Properties predicted by machine learning for known or invented materials (not calculations).

Calculations on Pt4Cl7F9 (P1, No. 1) with ML-r2SCAN+rVV10 yield an estimated minimum direct band gap of 1.37 eV.

With ML-HSE, we obtain for SrFeZn2H8 (P-3, No. 147) an estimated minimum direct band gap of 3.77 eV.

With ML-r2SCAN+rVV10, we obtain for C12I17Cl3Si2Po (P-1, No. 2) an estimated minimum direct band gap of 1.64 eV.

Calculations on Cs5SbO4F2 (Amm2, No. 38) with ML-r²SCAN yield an estimated minimum direct band gap of 3.69 eV.

Calculations on MgAl2SbPSe4 (P21, No. 4) with ML-HSE yield an estimated minimum direct band gap of 2.53 eV.

Calculations on InBaF5 (Pbcm, No. 57) with ML-HSE yield an estimated minimum direct band gap of 7.13 eV.

Calculations on Mg5Ca4O9 (C2/m, No. 12) with ML-HSE yield an estimated minimum direct band gap of 5.72 eV.

Calculations on K2HgP2O7 (P-421m, No. 113) with ML-HSE yield an estimated minimum direct band gap of 4.39 eV.

With ML-BEEF-vdW, we obtain for yttrium oxytelluride (Y2O2Te) (I4/mmm, No. 139) an estimated minimum direct band gap of 2.00 eV.

Calculations on Al8Tl5InGa4S12 (P-1, No. 2) with ML-r2SCAN+rVV10 yield an estimated minimum direct band gap of 1.43 eV.

Calculations on Na2Ga2(PO4)2(SO4) (Cc, No. 9) with ML-HSE yield an estimated minimum direct band gap of 6.29 eV.

Calculations on YO2 (P-62m, No. 189) with ML-HSE yield an estimated minimum direct band gap of 5.26 eV.

Calculations on UHBr6 (P-1, No. 2) with ML-HSE yield an estimated minimum direct band gap of 2.81 eV.

Calculations on Fr2CaCl4 (I4/mmm, No. 139) with ML-HSE yield an estimated minimum direct band gap of 6.31 eV.

Calculations on aluminum chloride oxide (AlOCl) (P42/mmc, No. 131) with ML-r²SCAN yield an estimated minimum direct band gap of 6.28 eV.

Calculations on copper(II) niobate (CuNb2O6) (P21, No. 4) with ML-HSE yield an estimated minimum direct band gap of 3.70 eV.